Compound & Space group & Theory & Result \\
\hline
Pr2Si2C9 & P6/mmm & ML-r2SCAN meta-GGA & resistivity times mean free path 14.4 ×10⁻¹⁶ Ω m² \\
hexagonal Ba$_{3}$ZrMo$_{9}$As$_{10}$P & P6$_{3}$mc & ML-r2SCAN meta-GGA & density 7.13 g/cm³ \\